According to ML-r2SCAN, Mg8Ni15RuHf8 (No. 35) has an estimated band gap of 0.0 eV.

According to ML-r2SCAN+rVV10, BiTe5Pd9Se2 (No. 59) has an estimated band gap of 0.0 eV.

At the ML-r2SCAN level, La3Ga3Fe4N12 (No. 8) shows an estimated band gap of 0.0 eV.

At the ML-r2SCAN level, CoNiH2 (No. 51) shows an estimated band gap of 0.0 eV.

At the ML-r2SCAN level, Np2H4Se (No. 166) shows an estimated band gap of 0.9 eV.

At the ML-r2SCANh level, MgTi2SnPb4O12 (No. 14) shows an estimated band gap of 2.6 eV.

At the ML-r2SCAN+rVV10 level, Ba3Li2MnGeTeS6 (P21) shows an estimated band gap of 1.9 eV.

At the ML-r2SCAN+rVV10 level, Si2H6AlCl3S (No. 57) shows an estimated band gap of 5.1 eV.